# Predictions of a model fitted to DFT for known or invented materials (not first-principles results)

At the ML-r2SCAN+rVV10 with HSE06 band edges level, a W(110)/BiOCl(001) (matlockite structure) stack shows an E_c − E_F at the interface of -0.11 eV.